Approximate values from a learned model for known or invented materials (not first-principles results)

crystal & space group & functional & estimated electronic band gap [eV] \\
\hline
Pt4CaAs6 & C2/c & ML-r2SCAN+rVV10 & 0.20 \\